Values estimated by a neural network for known or invented materials

monolayer WS2 on Mg(0001) by ML-r²SCAN+rVV10 with HSE06 band edges (remark: this method failed a lab check) => electron barrier 0.45 eV
Cs2NaBi (P63/mmc), carriers: electrons by ML-HSE06 with spin-orbit coupling where it matters, over all directions => mean electron mass 0.141 electron masses
Sr3CrO6 (C2/c) by ML-r²SCAN+U => predicted band gap 0.97 eV
In0.9375Ga0.0625Sb/In0.8125Al0.1875Sb on In0.5Ga0.5Sb(001) by ML-HSE06+SOC (remark: this method failed a lab check) => hole barrier from the first layer into the second 0.12 eV
(001) Rb3RuF6 surface (P-1) by ML-r²SCAN => ionization potential 3.03 eV
rhombohedral gallium oxide (01-12)/barium oxide (100) interface by ML-r²SCAN+rVV10 with HSE06 band edges => valence offset (film less substrate) -1.13 eV
Li2VSnSeS5 (P212121), Se vacancy defect (Va_Se) by ML-DD-RSH-CAM (remark: further charges may be stable) => transition level above valence band (0/-1) 2.33 eV
β-Al0.5In0.5GaO3/β-Al1.5In0.25Ga0.25O3 on β-AlIn0.25Ga0.75O3(010) by an ML model of a dielectric-dependent hybrid+SOC (remark: this method failed a lab check) => hole barrier from the first layer into the second 0.44 eV
ordered YIn2.5Al0.5 (Pbam) by ML-r²SCAN => plasma frequency 5.52 eV
PdGeIrO6 (P-31c) by ML-r²SCAN => bulk modulus 205 GPa
Ba5Sb4 (Cmce), interstitial H, in the growth that favours it most by ML-r²SCAN+rVV10 with HSE06 band edges (remark: further charges may be stable) => formation energy with Fermi level in mid gap 0.93 eV
antimony(0001)/ML gallium selenide junction by ML-r²SCAN+rVV10 => unrelaxed work of separation 0.22 J/m²
CaAg3B9As2PdO23 (P-1) by ML-r²SCAN => hole mass 14.4 m_e
(11-24) Rh2PtBi2Sb surface (P63/mmc) by ML-r²SCAN => work function 4.40 eV
monolayer HfSe2 on VTe2 by ML-r²SCAN+rVV10 => unrelaxed work of separation 0.27 J/m²
iron diphosphide (010) on a Ba2BiSbO6(11-20) substrate by ML-r²SCAN+rVV10 (remark: this method failed a lab check) => work of separation 1.35 J/m²
TlGeSe3 (P31), 300 K by ML-r²SCAN+rVV10 => isotopically pure lattice thermal conductivity 0.37 W/(m K)
Y6PCl2O7F11 (P-3m1) by ML-r²SCAN+rVV10 => hole mass 8.0 m_e
Be10In2Sb3Ir5 (C2), temperature: 300 by ML-r²SCAN => mean lattice thermal conductivity with one isotope of each element at 300 K by the Boltzmann equation in r2SCAN 6.4 W/(m K)
rhodium(111)/ML α-In2Se3 (octahedral indium down) junction by ML-r²SCAN+rVV10 => unrelaxed work of separation 1.82 J/m²
Sb2TeSeS (C2/m) by ML-r²SCAN => mean electron mass 0.229 electron masses
lanthanum oxychloride (001)/copper vanadium selenide (110) interface by ML-r²SCAN+rVV10 with HSE06 band edges => valence offset (film less substrate) -3.08 eV
(110) silicon surface (Fm-3m) by an ML model of the study of adsorption in HSE06+D4 (starting from r²SCAN's structures) => adsorption energy of Cl by HSE06+D4 -1.42 eV
(Ge,Na)Ox-inserted amorphous SiO2/HfO2 (inserted cations: 75% Ge, 25% Na) by ML-r²SCAN (remark: a learned potential made the glass; this method failed a lab check; the HfO2 is largely crystalline) => threshold shift -0.555 V